ML estimates for known or invented materials:

HgCd2Se3 (Cc), Li-on-Cd substitution by ML-r2SCAN+rVV10 with HSE06 band edges (remark: further charges may be stable) -> (0/-) CTL above the VBM 0.0 eV
SrSnS3 (Pnma), Sb-on-Sn substitution by ML-HSE06 (remark: further charges may be stable) -> (0/-) CTL above the VBM 1.2 eV
MoSeS (R3m), As on Mo's site by ML-r2SCAN+rVV10 with HSE06 band edges (remark: further charges may be stable) -> (0/-) CTL above the VBM 0.4 eV
Ba2YSbO6 (Fm-3m), Mn-on-Sb substitution by ML-r2SCAN with HSE06 band edges (remark: further charges may be stable) -> (0/-) CTL above the VBM 1.0 eV